- K2AgAs in Cmcm: ML-r²SCAN and r²SCAN+rVV10 static dielectric constant ε0 10.3
- NaTlO2(10-14) on a PbTe(110) substrate: ML-r²SCAN+rVV10 with HSE06 band edges hole barrier from NaTlO2 into PbTe -2.13 eV
- TaNbO5 in Cc: ML-DFT-HSE06 predicted band gap Eg 4.26 eV
- U2C2S in C2/c: ML-DFT-HSE06 predicted band gap Eg 0.00 eV